Estimated by a model fitted to DFT

Within ML-r2SCAN+rVV10, orthorhombic CaAg(010)/tetragonal magnesium hydride (101) (remark: this method failed a lab check: work of separation) is found to have a work of separation of 0.88 J/m². trigonal CaMg₂As₂(101̄1)/tin selenide (010) [Cmcm] was studied in ML-r2SCAN+rVV10, where its work of separation equals 0.55 J/m². Within ML-r2SCAN+rVV10, the magnesium(0001)/rhodium silicide (001) (FeSi structure) interface (remark: this method has passed no lab check, and failed one on pairs that react) is found to have a work of separation of 2.15 J/m². rhombohedral lithium cobalt oxide (101̄4)/spinel cobalt(II,III) oxide (100) was studied in ML-r2SCAN+rVV10, where its work of separation equals 2.16 J/m². Within ML-r2SCAN+rVV10, CsCl-type LiTl(110)/CsCl-type TbZn(110) is found to have a work of separation of 1.84 J/m². Within ML-r2SCAN+rVV10, zinc-blende zinc telluride (110)/orthorhombic calcium chloride (010) is found to have a work of separation of 0.67 J/m². Fm-3m Cu(111) on R-3m SrCN2(01-12) was studied in ML-r2SCAN+rVV10 (remark: this method failed a lab check: work of separation), where its work of separation equals 0.85 J/m². Within ML-r2SCAN+rVV10, C15 MgCu₂(110)/orthorhombic palladium monosilicide (111) is found to have a work of separation of 2.77 J/m². Within ML-r2SCAN+rVV10, cubic tantalum nitride (100)/hexagonal LaGa₂(0001) is found to have a work of separation of 1.98 J/m². Within ML-r2SCAN+rVV10, orthorhombic aluminum titanate (011)/tetragonal cadmium germanium arsenide (110) is found to have a work of separation of 0.27 J/m². Within ML-r2SCAN+rVV10, hexagonal SrCuAs(101̄0)/cubic strontium oxide (100) is found to have a work of separation of 0.82 J/m². Within ML-r2SCAN+rVV10, P21/c Ca3WO6(010) on R-3m Ba3As2O8(01-12) is found to have a work of separation of 1.33 J/m².